Estimates from a network trained on simulations for known or invented materials:

an ML model of the study of a defect (r2SCAN, against HSE06's band edges) run on BaSi(BO₃)₂ (space group R3̄c), interstitial Ag atom (Agᵢ) (remark: further charges may be stable) finished: formation energy of the defect with the Fermi level at mid-gap, under growth conditions that favour it = 4.18 eV
ML-r2SCAN with HSE06 band edges run on gadolinium sesquioxide (space group C2/m), Zr dopant on an O site (ZrO), at the chemical potential limit most favorable to the defect (remark: further charges may be stable) finished: defect formation energy E^f for a mid-gap Fermi level = 1.07 eV
ML-r2SCAN with HSE06 band edges run on GaAlN₂ (space group P3m1), Zr dopant on a Ga site (ZrGa), at the chemical potential limit most favorable to the defect (remark: further charges may be stable) finished: defect formation energy E^f for a mid-gap Fermi level = 1.18 eV
ML-r2SCAN+rVV10 with HSE06 band edges run on Ag₂In₂SeS₃ (space group C2), P dopant on a S site (PS), at the chemical potential limit most favorable to the defect (remark: further charges may be stable) finished: defect formation energy E^f for a mid-gap Fermi level = 1.31 eV
ML-r2SCAN+rVV10 with HSE06 band edges run on MgBeHg₂Te₄ (space group P2₁), interstitial Be (Beᵢ), at the chemical potential limit most favorable to the defect (remark: further charges may be stable) finished: defect formation energy E^f for a mid-gap Fermi level = 1.98 eV
ML-r2SCAN+rVV10 with HSE06 band edges run on BiIn3Te6 (space group P21/m), In vacancy, in the growth that favours it most (remark: further charges may be stable) finished: defect formation energy E^f for a mid-gap Fermi level = 0.27 eV
ML-r2SCAN with HSE06 band edges run on Ca₅Al₂As₆ (space group Pbam), vacancy on the As sublattice (VAs), at the chemical potential limit most favorable to the defect (remark: further charges may be stable) finished: defect formation energy E^f for a mid-gap Fermi level = 1.09 eV
an ML model of the study of a defect (r2SCAN+rVV10, against HSE06's band edges) run on B4As3O4 (space group P-3), C on As's site (remark: further charges may be stable) finished: formation energy of the defect with the Fermi level at mid-gap, under growth conditions that favour it = 2.32 eV
an ML model of the study of a defect (r2SCAN+rVV10, against HSE06's band edges) run on tetrafluorobenzoquinone (space group P2₁/c), S dopant on an O site (SO) (remark: further charges may be stable) finished: formation energy of the defect with the Fermi level at mid-gap, under growth conditions that favour it = 0.52 eV
ML-r2SCAN+rVV10 with HSE06 band edges run on Ga₄Sb₃As (space group P4̄3m), O dopant on an As site (OAs), at the chemical potential limit most favorable to the defect (remark: further charges may be stable) finished: defect formation energy E^f for a mid-gap Fermi level = 2.90 eV
an ML model of the study of a defect (r2SCAN, against HSE06's band edges) run on HgCrTeO₆ (space group C2/c), interstitial H atom (Hᵢ) (remark: further charges may be stable) finished: formation energy of the defect with the Fermi level at mid-gap, under growth conditions that favour it = 0.17 eV
ML-r2SCAN with HSE06 band edges run on LaZnPO (space group P4/nmm), Cl on O's site, in the growth that favours it most (remark: further charges may be stable) finished: defect formation energy E^f for a mid-gap Fermi level = 1.33 eV